Formula & Symmetry & Method & ε″ (interband, 0.5 eV) \\
\hline
monoclinic MgSb$_3$Zn & P2$_1$/m, monoclinic & ML-r2SCAN & 30.8 \\
La3Pd2Si2N3 & I4/mmm & ML-r2SCAN & 18.4 \\
orthorhombic Ac$_9$Ag$_4$S$_6$Si$_2$Y$_3$ & Cmcm, orthorhombic & ML-r2SCAN+rVV10 & 48 \\
tetragonal BiCd$_2$Sc & P4/mmm, tetragonal & ML-r2SCAN & 39.9 \\
Pd9In2Bi & P4/mmm & ML-r2SCAN & 44.1 \\
orthorhombic Ba$_5$RhZn$_6$ & Cmmm, orthorhombic & ML-r2SCAN & 72 \\
cubic IrNdO$_6$Sr$_2$ & Fm-3m, cubic & ML-r2SCAN & 0.83 \\
rhombohedral ordered Sc$_2$CuGa$_{0.5}$In$_{0.5}$ & R-3m, rhombohedral & ML-r2SCAN & 38.9 \\
ZnSnFe2 & P4/mmm & ML-r2SCAN & 48 \\
monoclinic Co$_4$In$_2$Sr$_3$ & C2/m, monoclinic & ML-r2SCAN & 42.5 \\
rhombohedral Co$_2$HfSc & R3m, rhombohedral & ML-r2SCAN & 36.3 \\
monoclinic As$_2$PPb & Pm, monoclinic & ML-r2SCAN+rVV10 & 4.26 \\
rhombohedral Au$_2$Sc$_4$Zn & R-3m, rhombohedral & ML-r2SCAN & 66 \\
orthorhombic Au$_{15}$Ga$_5$In$_8$Y$_{12}$ & Pmm2, orthorhombic & ML-r2SCAN & 35.8 \\
orthorhombic Ni$_2$Pt$_2$Sc & Pmmn, orthorhombic & ML-r2SCAN & 77 \\
Nb2CuAl3 & P63/mmc & ML-r2SCAN & 54 \\
orthorhombic Au$_4$RhZr$_2$ & Cmcm, orthorhombic & ML-r2SCAN & 43.8 \\
Sr3LaErIn3 & Pm & ML-r2SCAN & 41.6 \\
triclinic GeIn$_2$Rh$_3$Si$_4$ & P1, triclinic & ML-r2SCAN & 56 \\
monoclinic Ba$_3$P$_4$Pt$_2$ & C2/m, monoclinic & ML-r2SCAN & 14.5 \\
rhombohedral Ca$_2$NNa$_5$ & R-3m, rhombohedral & ML-r2SCAN & 25.4 \\
tetragonal Al$_4$InSn & P4/mmm, tetragonal & ML-r2SCAN & 170 \\
orthorhombic Ga$_{21}$Ni$_6$TaTi$_{10}$ & Pmm2, orthorhombic & ML-r2SCAN & 56 \\
hexagonal Al$_{12}$Mg$_3$Rh$_4$ & P6$_3$/mmc, hexagonal & ML-r2SCAN & 63 \\
tetragonal AlCuLa & I4mm, tetragonal & ML-r2SCAN & 54 \\
orthorhombic Co$_4$Fe$_3$Zr & Pmmm, orthorhombic & ML-r2SCAN & 47 \\
rhombohedral Au$_6$PdSn & R-3, rhombohedral & ML-r2SCAN & 87 \\
tetragonal Cu$_3$Ge$_4$ScY$_2$ & P-4m2, tetragonal & ML-r2SCAN & 32.2 \\
tetragonal Al$_2$Co$_2$Mg$_3$Pt & P4/mmm, tetragonal & ML-r2SCAN & 42.2 \\
monoclinic Pd$_4$SbZn & C2/m, monoclinic & ML-r2SCAN & 62 \\
orthorhombic Ge$_6$Sr$_5$ & Cmmm, orthorhombic & ML-r2SCAN & 21.4 \\
tetragonal Al$_4$CrGe$_2$Pd$_2$Pt & P4$_2$/mnm, tetragonal & ML-r2SCAN & 49 \\